Surrogate-model predictions

With surrogate HSE06, we obtain for Sr occupying one La site directly beside Na substituting for La in rhombohedral LaAlO3 (remark: shallow levels aren't counted) a +1/0 ionization level above the VBM of 0.1 eV.